Machine-learning estimates, not calculations

ML-predicted HSE06 hybrid DFT gives the vacancy-B pair (v_{Hf}–B_{Hf}) in polar orthorhombic HfO₂ (Pca2₁, no. 29) an E_bind (positive if bound) for (B_{Hf}-v_{Hf})′′′′′ from B_{Hf}′ + v_{Hf}′′′′ of 0.34 eV.